Estimated by a model fitted to DFT

formula, method, remark, work of separation [J/m²]
lanthanum oxychloride (001) [P4/nmm]/calcium hydride iodide (001) [P4/nmm] interface, ML-estimated r2SCAN+rVV10, -, 0.4
P4/nmm Bi2OS2(001) on I41/a SrZnF4(101), ML-estimated r2SCAN+rVV10, -, 0.5
tantalum(110) deposited on aluminum nitride (10−10), ML-estimated r2SCAN+rVV10, this method failed its lab check, 3.2
Ti3AlC(100) [Pm-3m]/ThRh3(111) [Pm-3m] interface, ML-estimated r2SCAN+rVV10, -, 3.8
magnesium silicon nitride (010) [Pna21]/Li2PdO2(001) [Immm] interface, ML-estimated r2SCAN+rVV10, -, 1
P-421c Pd4S(100) on P2/c GdTaO4(001), ML-estimated r2SCAN+rVV10, this method failed a lab check: work of separation, 1.3
R-3m Bi(0001) on P6/mmm YB2(11-20), ML-estimated r2SCAN+rVV10, -, 1.3
I41/amd ThSiO4(100) on P-3m1 HfS2(0001), ML-estimated r2SCAN+rVV10, -, 0.4
Fm-3m LaMg3(100) on Fm-3m KF(100), ML-estimated r2SCAN+rVV10, this method failed a lab check: work of separation, 0.6
scandium monosilicide (111) [Cmcm]/GaO2H(100) [Pnma] interface, ML-estimated r2SCAN+rVV10, this method failed a lab check: work of separation, 0.8
P63/mcm Ti5Si3(10-10) on I-43d Bi4Si3O12(110), ML-estimated r2SCAN+rVV10, this method failed a lab check: work of separation, 3
Co2MnSi(110) [Fm-3m]/Ir2Si(100) [Pnma] interface, ML-estimated r2SCAN+rVV10, -, 4.1
calcium hydride iodide (001) [P4/nmm]/Sr3Ti2O7(001) [I4/mmm] interface, ML-estimated r2SCAN+rVV10, -, 0.3
I-42d ZnSnAs2(110) on Pm-3m KZnF3(110), ML-estimated r2SCAN+rVV10, -, 0.7
calcium molybdate (001) [I41/a]/calcium metaniobate (010) [Pbcn] interface, ML-estimated r2SCAN+rVV10, -, 1.5
nickel nitride (0001) [P6322]/calcium magnesium nitride (0001) [P-3m1] interface, ML-estimated r2SCAN+rVV10, this method failed a lab check: work of separation, 1.8